Estimates from a network trained on simulations for possibly hypothetical materials:

formula	functional	VBM of Sr<sub>2</sub>NI relative to C [eV]
rhombohedral Sr<sub>2</sub>NI(10-11)/cubic C(111) junction	ML-r2SCAN+rVV10 with HSE06 band edges	1.42